orthorhombic NiSi(001) on top of tetragonal Bi2O2Se(103) by ML-r2SCAN+rVV10 (remark: this method failed a lab check) => ideal work of separation 1.75 J m⁻²